A fitted model's guesses for real and hypothetical materials (not calculations):

* Y2W3O12 (P2_13), F_O defect: ML-DFT-HSE06 (remark: further charges may be stable) transition level above valence band (+1/0) 4.49 eV